Machine-learning estimates, not calculations

Compound & Symmetry & Case & Theory & Result \\
\hline
cubic boron monoarsenide & F-43m, #216 & W on the B site paired with Ga on the B site (W_B–Ga_B) & ML-predicted HSE06 hybrid DFT & association energy for neutral pair from neutral constituents (positive if bound) 0.07 eV \\
wurtzite GaN & P63mc & As on N's site next to Hf on Ga's site & ML-estimated HSE06 hybrid DFT & association energy for (As_N–Hf_Ga)^{+} formed from As_N^{0} + Hf_Ga^{+} (positive if bound) -0.17 eV \\
cubic diamond (carbon) & - & substitutional Mg paired with substitutional I (Mg_C–I_C) & ML-HSE06 hybrid DFT & association energy for neutral pair from neutral constituents (positive if bound) 7.1 eV \\
ZB gallium(III) arsenide & - & Cl at an interstitial site paired with an As antisite on the Ga site (Cl_i–As_Ga) & surrogate HSE06 hybrid DFT & association energy for (As_Ga–Cl_i)^{-} formed from As_Ga^{0} + Cl_i^{-} (positive if bound) 0.8 eV \\
monoclinic hafnium dioxide & - & Sc on the Hf site paired with N on the O site (Sc_Hf–N_O) & ML-estimated HSE06 hybrid DFT & association energy for (N_O–Sc_Hf)^{2-} formed from N_O^{-} + Sc_Hf^{-} (positive if bound) -0.4 eV \\
wurtzite AlN & P63mc & Y on Al's site next to interstitial Be & surrogate HSE06 hybrid DFT & association energy for Fermi level at the valence band maximum (positive if bound) 0.38 eV \\
beta-gallia & C2/m, #12 & K at an interstitial site paired with Mg on the Ga site (K_i–Mg_Ga) & ML-estimated HSE06 hybrid DFT & association energy for neutral pair from neutral constituents (positive if bound) 4.07 eV \\
beta-carborundum & - & Nb on the C site paired with a C antisite on the Si site (Nb_C–C_Si) & surrogate HSE06 hybrid DFT & association energy for (C_Si–Nb_C)^{0} formed from C_Si^{0} + Nb_C^{+} + e⁻ (positive if bound) 1.78 eV \\
alpha-quartz silicon dioxide & - & C on the O site paired with As on the O site (C_O–As_O) & ML-HSE06 hybrid DFT & association energy for (As_O–C_O)^{3+} formed from As_O^{+} + C_O^{2+} (positive if bound) 1.69 eV \\
baddeleyite (zirconium oxide) & - & N at an interstitial site paired with Ta on the Zr site (N_i–Ta_Zr) & ML-predicted HSE06 hybrid DFT & association energy for neutral pair from neutral constituents (positive if bound) 2.41 eV \\
theta-aluminium oxide & C2/m, #12 & N on the O site paired with C on the Al site (N_O–C_Al) & ML-predicted HSE06 hybrid DFT & association energy for (C_Al–N_O)^{2-} formed from C_Al^{-} + N_O^{-} (positive if bound) 0.87 eV \\
wurtzite ZnO & P63mc & Sc on Zn's site next to Te on O's site & ML-HSE06 hybrid DFT & association energy for neutral pair from neutral constituents (positive if bound) 0.02 eV \\
zircon (ZrSiO4) & - & Fe at an interstitial site paired with Sn on the Zr site (Fe_i–Sn_Zr) & ML-predicted HSE06 hybrid DFT & association energy for neutral pair from neutral constituents (positive if bound) 0.53 eV \\
tetragonal germanium oxide & - & P on the O site paired with As on the Ge site (P_O–As_Ge) & ML-estimated HSE06 hybrid DFT & association energy for (As_Ge–P_O)^{2+} formed from As_Ge^{+} + P_O^{+} (positive if bound) 0.18 eV \\
α-SnO & P4/nmm & F on O's site next to Si on Sn's site & ML-estimated HSE06 hybrid DFT & association energy for (F_O–Si_Sn)^{+} formed from F_O^{+} + Si_Sn^{0} (positive if bound) 0.08 eV \\
periclase (magnesia) & - & N on the O site paired with Hf on the Mg site (N_O–Hf_Mg) & ML-HSE06 hybrid DFT & association energy for Fermi level at the valence band maximum (positive if bound) -1.7 eV \\
cubic indium sesquioxide & - & Cl at an interstitial site paired with Si on the In site (Cl_i–Si_In) & surrogate HSE06 hybrid DFT & association energy for (Si_In–Cl_i)^{2+} formed from Si_In^{+} + Cl_i^{+} (positive if bound) 0.3 eV \\
beta-trisilicon tetranitride & - & H at an interstitial site paired with Sn on the Si site (H_i–Sn_Si) & ML-HSE06 hybrid DFT & association energy for (Sn_Si–H_i)^{3-} formed from Sn_Si^{2-} + H_i^{-} (positive if bound) -0.71 eV \\
2H-WSe2 & P63/mmc & Be on W's site next to interstitial C & estimated HSE06 hybrid DFT & association energy for (Be_W–C_i)^{0} formed from Be_W^{2-} + C_i^{2+} (positive if bound) 2.99 eV \\
2H-MoS2 & P63/mmc & F on S's site next to Nb on Mo's site & estimated HSE06 hybrid DFT & association energy for (F_S–Nb_Mo)^{0} formed from F_S^{+} + Nb_Mo^{-} (positive if bound) 0.79 eV \\
elemental silicon-I & - & Na at an interstitial site paired with substitutional H (Na_i–H_Si) & surrogate HSE06 hybrid DFT & association energy for (H_Si–Na_i)^{-} formed from H_Si^{-} + Na_i^{+} + e⁻ (positive if bound) 0.57 eV \\
zinc blende SiGe & - & Na at an interstitial site paired with Bi on the Ge site (Na_i–Bi_Ge), chemically ordered alloy & ML-predicted HSE06 hybrid DFT & association energy for (Bi_Ge–Na_i)^{0} formed from Bi_Ge^{+} + Na_i^{+} + 2 e⁻ (positive if bound) 0.15 eV \\
HfZrO4 (hafnium zirconate) & Pc, #7 & Si on the Zr site paired with Ga on the Hf site (Si_Zr–Ga_Hf), chemically ordered alloy & ML-predicted HSE06 hybrid DFT & association energy for (Ga_Hf–Si_Zr)^{3-} formed from Ga_Hf^{-} + Si_Zr^{2-} (positive if bound) 0.18 eV \\
hexagonal boron nitride & - & La on the B site paired with La on the B site (La_B–La_B) & ML-predicted HSE06 hybrid DFT & association energy for (La_B–La_B)^{0} formed from La_B^{0} + La_B^{0} (positive if bound) 0.71 eV \\